ML estimates for real and hypothetical materials (not calculations)

amorphous Sr73Ba22B5 oxide by ML-r2SCAN+rVV10 (remark: a learned potential made the glass) -> mean coordination of the cations 5.33
glassy ZnO-ZrO$_{2}$-In$_{2}$O$_{3}$-SnO$_{2}$ (27 mol% ZrO$_{2}$, 23.6 mol% SnO$_{2}$ and 12.4 mol% In$_{2}$O$_{3}$, balance ZnO) by ML-r2SCAN+rVV10 (remark: a learned potential made the glass) -> mean coordination of the cations 5.44
glassy Al$_{2}$O$_{3}$-SiO$_{2}$-TiO$_{2}$ (42.9 mol% Al$_{2}$O$_{3}$ and 11.4 mol% TiO$_{2}$, balance SiO$_{2}$) by ML-r2SCAN+rVV10 (remark: a learned potential made the glass) -> mean coordination of the cations 4.41
glassy Nb$_{2}$O$_{5}$-SiO$_{2}$ (36.1 mol% Nb$_{2}$O$_{5}$, balance SiO$_{2}$) by ML-r2SCAN+rVV10 (remark: a learned potential made the glass) -> mean coordination of the cations 4.69